Approximate values from a learned model for possibly hypothetical materials:

Within ML-r2SCAN meta-GGA, Ba6O5Se (C2/m) is found to have a predicted band gap of 2.40 eV.
Within ML-r²SCAN with hybrid band edges, amorphous Ta0.7Ga0.3O2.2 on monolayer MoTe2 (remark: a learned potential made the glass; this method failed a lab check) is found to have an electron barrier of 0.71 eV.
Mo6PdBi (Cmcm) was studied in ML-DFT (PBEsol), where its bulk modulus equals 165 GPa.
a-Zn0.8Ge0.2O1.2/GaN was studied in ML-r²SCAN with hybrid band edges (remark: a learned potential made the glass; this method failed a lab check), where its electron barrier equals -0.12 eV.